Estimated by a model fitted to DFT

ML-predicted HSE06 predicts that a vacant N site paired with interstitial Cl in 2H-AlN has a reaction energy gain for v_N(+1) + Cl_i(-1) → v_N–Cl_i(0) of 2.48 eV.

estimated HSE06 gives the Fe_B-Mn_i complex in bulk hexagonal BN a binding energy associated with Fe_B(0) + Mn_i(+1) → Fe_B–Mn_i(+1) of 2.44 eV.

ML-estimated HSE06 gives the I_O-O_i complex in ferroelectric orthorhombic HfO2 a stabilization energy of the pair in I_O(+1) + O_i(0) → I_O–O_i(+1) of 0.74 eV.

estimated HSE06 gives Au on Ge's site next to vanadium (V, which isn't a vacancy) on Ge's site in diamond-cubic Ge (Fd-3m) a binding energy (positive if they attract) (Au_Ge(-1) + vanadium_Ge(-1) → Au_Ge–vanadium_Ge(-2)) of 0.78 eV.

estimated HSE06 gives Na at an interstitial site directly beside interstitial Na in Si-I a binding energy when E_F lies at the valence band's top of -0.36 eV.

ML-predicted HSE06 gives the N monovacancy directly beside the Nb-on-Ga substitution in wurtzite GaN a binding energy evaluated at the valence band's top of -1.72 eV.

ML-HSE06 predicts that O substituting for F directly beside C occupying one F site in fluorite CaF2 has a charge-conserving binding energy for C_F(+2) + O_F(0) → C_F–O_F(+2) of 3.88 eV.

ML-predicted HSE06 predicts that an As atom occupying an O site next to a Na_i interstitial in α-quartz SiO2 has a stabilization energy of the pair in As_O(-1) + Na_i(+1) → As_O–Na_i(0) of 1.52 eV.

surrogate HSE06 predicts that a Ni_i interstitial beside substitutional As on the O sublattice in bixbyite In2O3 has a neutral binding energy of 1.43 eV.

ML-estimated HSE06 predicts that a complex of Si in place of one Sn atom and a Ta_Sn substitution in rutile SnO2 (P42/mnm) has a pair binding energy at total charge +2 of -0.07 eV.

ML-estimated HSE06 predicts that a nearest-neighbor pair of an extra, interstitial H atom and Pt substituting for C in diamond has a binding energy (positive if they attract) (Pt_C(-1) + H_i(-1) → Pt_C–H_i(-2)) of 1.2 eV.

ML-predicted HSE06 predicts that a single As atom replacing O paired with O at an interstitial site at nearest-neighbour distance in m-ZrO2 has a binding energy associated with As_O(-1) + O_i(-2) → As_O–O_i(-3) of 0.05 eV.

estimated HSE06 predicts that the nearest-neighbour configuration of Ba substituting for Mg and interstitial N in rock-salt MgO has a neutral binding energy of 0.21 eV.

surrogate HSE06 predicts that a nearest-neighbor pair of nickel on the zinc site and a C_Te substitution in ZnTe (F-43m) has a complex binding energy with E_F at the valence band's top of 0.29 eV.

ML-predicted HSE06 predicts that Sb on Hf's site next to a vacancy of O in HfZrO4 (Pc) (an ordered alloy) has a charge-neutral pair binding energy of 1.61 eV.

surrogate HSE06 gives a Sn_La substitution paired with Sr on the Al site in rhombohedral LaAlO3 (R-3c) a binding energy of the complex formed via Sn_La(+1) + Sr_Al(+1) → Sn_La–Sr_Al(+2) of 0.8 eV.

ML-predicted HSE06 gives aluminum substituting for tin next to an yttrium atom occupying a tin site in alpha-SnO (P4/nmm) a binding energy associated with Al_Sn(0) + Y_Sn(+1) → Al_Sn–Y_Sn(+1) of 0.1 eV.

surrogate HSE06 predicts that Li on Si's site next to interstitial Be in orthorhombic Si2N2O has a pair binding energy at total charge -1 of 4.76 eV.

surrogate HSE06 predicts that the Ca_Ge-Cd_Ge complex in quartz-type GeO2 has a binding energy, neutral complex from neutral partners of 2.29 eV.

estimated HSE06 predicts that the nearest-neighbour pair of C at a site normally held by Al and the Hf-on-Al substitution in θ-Al2O3 has a binding energy associated with C_Al(-1) + Hf_Al(0) → C_Al–Hf_Al(-1) of 1.86 eV.

ML-predicted HSE06 gives Mg substituting for Si next to P replacing a Zr atom in ZrSiO4 (I41/amd) a pair binding energy (Mg_Si(0) + P_Zr(+1) → Mg_Si–P_Zr(+1)) of 1.42 eV.

estimated HSE06 predicts that a nearest-neighbor pair of scandium in place of one silicon atom and a Mg_Si substitution in zinc-blende SiGe (an ordered alloy) has a neutral complex dissociation energy of 0.2 eV.

ML-predicted HSE06 predicts that the S_O substitutional defect and substitutional Re on the Sr site side by side in tetragonal SrTiO3 (I4/mcm) has a binding energy for Re_Sr(0) + S_O(0) → Re_Sr–S_O(0) of 0.5 eV.

estimated HSE06 gives one Cr atom in an interstitial position and one In atom in place of a host Mo atom on neighbouring sites in molybdenite (MoS2) (P63/mmc) a E_B (neutral) of 3.49 eV.